Machine-learning estimates, not calculations

According to surrogate HSE06, the Te_O-Mo_Ga complex in monoclinic Ga2O3 (remark: shallow levels aren't counted) has a trap depth E_c − E_t (+5/+7) of 3.92 eV.